ML-r²SCAN with HSE06 band edges predicts that PdSn4 on GaN(000-1) (remark: this method failed a lab check) has an electron barrier of 1.27 eV. ML-r²SCAN with HSE06 band edges gives the pentamolybdenum trisilicide/aluminum phosphide (001) metal-semiconductor junction (remark: this method failed a lab check) an electron barrier of 0.72 eV. ML-r²SCAN with HSE06 band edges gives ScNi on O-terminated diamond(111) (remark: this method failed a lab check) an electron barrier of 3.97 eV. ML-r²SCAN with HSE06 band edges gives Er3Si5 on 3C-SiC(001) (remark: this method failed a lab check; 4f levels left out) an electron barrier of 0.21 eV. ML-r²SCAN with HSE06 band edges gives the Ti4P3/gallium nitride (10-10) metal-semiconductor junction (remark: this method failed a lab check) an electron barrier of 0.76 eV. ML-r²SCAN with HSE06 band edges gives the trinickel boride/AlGaN2(0001) metal-semiconductor junction (remark: this method failed a lab check) an electron barrier of 2.07 eV. ML-r²SCAN with HSE06 band edges predicts that ScGa2 on GaN(0001) (remark: this method failed a lab check) has an electron barrier of 0.72 eV. ML-r²SCAN with HSE06 band edges gives NiGe on c-BN(110) (remark: this method failed a lab check) an electron barrier of 2.79 eV.